orthorhombic barium nitridoborate (Ba$_{3}$B$_{2}$N$_{4}$) (P2$_{1}$2$_{1}$2$_{1}$, no. 19) was studied in ML-r2SCAN meta-GGA, where its maximum phonon gap width Δω$_{max}$ equals 596 1/cm.

Within ML-r2SCAN meta-GGA, orthorhombic Ga$_{5}$O$_{3}$N$_{3}$ (Pmm2, no. 25) is found to have a maximum energy harvesting figure of merit of 4.60 GPa.

cubic YScF$_{6}$ (Fm$\bar{3}$m, no. 225) was studied in ML-r2SCAN meta-GGA, where its cell volume per atom equals 18.6 Å3/atom.

Within ML-r2SCAN meta-GGA, rhombohedral CMg$_{2}$Rh$_{4}$Pt (R$\bar{3}$m, no. 166) is found to have an rms band velocity at the Fermi level of 3.69 ×10⁵ m/s.

W5In6 (P63/mcm) was studied in ML-r2SCAN meta-GGA, where its Debye temperature from the mean phonon frequency equals 243 K.

Within ML-r2SCAN meta-GGA, tetragonal LaNi$_{2}$Si$_{2}$ (P4/nmm, no. 129) is found to have a ρλ product along the least favorable axis of 26.6 ×10⁻¹⁶ Ω m².

Within ML-DFT (PBEsol), hexagonal ScMoBe$_{4}$ (P6$_{3}$/mmc, no. 194) is found to have a largest local moment of 0.290 μ_B.

Gd2Tl5Ga3Se10 (Aea2) was studied in ML-r²SCAN+rVV10, where its F$_{vib}$(298 K) equals -66 meV atom⁻¹.

trigonal Co$_{4}$Si$_{3}$Ni$_{3}$B$_{3}$Ir (P3, no. 143) was studied in ML-r2SCAN meta-GGA, where its saturation magnetization equals 0.017 T.

Co(0001) bonded to HfSi$_{2}$(101) was studied in ML-r²SCAN+rVV10 (remark: this method failed a lab check), where its min(W$_{sep}$, 2γ_metal) equals 3.59 J m⁻².

Within ML-r²SCAN+rVV10, K2SrSnSe4 (I-42m) is found to have a formation enthalpy with spin-orbit coupling of -1.36 eV atom⁻¹.

orthorhombic Zr$_{3}$Ir$_{2}$BaZnSc$_{2}$ (Amm2, no. 38) was studied in ML-r2SCAN meta-GGA, where its elastic stiffness C12 equals 69 GPa.

Within ML-r²SCAN+U, monoclinic Ba$_{3}$CaY$_{8}$Cu$_{4}$O$_{20}$ (Pm, no. 6) is found to have a D$_{calc}$ of 5.78 g/cm³.

Within ML-r2SCAN meta-GGA, tetragonal BaLa$_{3}$Al$_{7}$Bi$_{2}$O$_{21}$ (I4/m, no. 87) is found to have an electronic band gap at the r2SCAN level without SOC of 2.42 eV.

Within ML-r²SCAN+rVV10, monoclinic DyLu$_{3}$S$_{6}$ (P2$_{1}$/m, no. 11) is found to have a cell volume per atom of 21.8 Å3/atom.

cubic YZrRhMo (F$\bar{4}$3m, no. 216) was studied in ML-r2SCAN meta-GGA, where its wavelength of the reflectance dip equals 469 nm.

Within ML-r2SCAN meta-GGA, BaBe2Ag2Ge2 (R-3m) is found to have a universal anisotropy index A^U of 2.19.

monoclinic ReU$_{2}$Br (C2/m, no. 12) was studied in ML-r²SCAN+rVV10, where its ħω_p,min equals 0.95 eV.

Within ML-r²SCAN+rVV10 shifted to the HSE06 gap, FrCs2CaGa2Sb5 (P3) is found to have an estimated offset of the absorption onset above the band gap of 0.193 eV.

Within ML-r2SCAN meta-GGA, monoclinic PdCuFe$_{6}$ (C2/m, no. 12) is found to have a plasmonic quality factor −ε$_{1}$/ε$_{2}$ at 633 nm of 0.37.

A (0 1 0)-oriented surface of orthorhombic Ge$_{3}$Ni$_{2}$O$_{8}$ (Cmce, no. 64) was studied in ML-r2SCAN meta-GGA, where its direction-averaged surface stress (tensile positive) equals -0.28 N/m.

Within ML-r2SCAN meta-GGA, tetragonal Y$_{10}$AlSnSb$_{4}$ (I422, no. 97) is found to have an E$_{coh}$ (SOC) of 4.54 eV atom⁻¹.

Within ML-r²SCAN+rVV10, monoclinic ThTiSe$_{4}$ (P2/m, no. 10) is found to have a Debye temp. of 196 K.

Within ML-r2SCAN meta-GGA, tetragonal LaHfGe (I4/mmm, no. 139) is found to have an atomization energy per atom of 5.43 eV atom⁻¹.